Estimated by a model fitted to DFT

trigonal TiTe2(0001)/trigonal AgScSe2(0001) junction
functional: ML-estimated r2SCAN+rVV10
remark: this method failed a lab check: work of separation
work of separation: 0.74 J/m²

L12 HfIr3(100)/cubic NaCl(100) junction
functional: ML-estimated r2SCAN+rVV10
remark: this method failed a lab check: work of separation
work of separation: 0.99 J/m²

tetragonal SnO2(101)/monoclinic HfS3(001) junction
functional: ML-estimated r2SCAN+rVV10
work of separation: 0.3 J/m²

R3m KNO3(11-20) on Pna21 ZnGeN2(100)
functional: ML-estimated r2SCAN+rVV10
work of separation: 0.64 J/m²

hexagonal Zr5Ge3(10-10)/cubic ScSe(100) junction
functional: ML-estimated r2SCAN+rVV10
work of separation: 1.91 J/m²

cubic Mo3Ge(100)/hexagonal C(0001) junction
functional: ML-estimated r2SCAN+rVV10
work of separation: 1.04 J/m²

P4/mbm Nb3Si2(100) on Pbam Ti9Se2(010)
functional: ML-estimated r2SCAN+rVV10
work of separation: 4.4 J/m²

cubic Nb3Sn(111)/rhombohedral Ca2PI(0001) junction
functional: ML-estimated r2SCAN+rVV10
remark: this method failed a lab check: work of separation
work of separation: 0.51 J/m²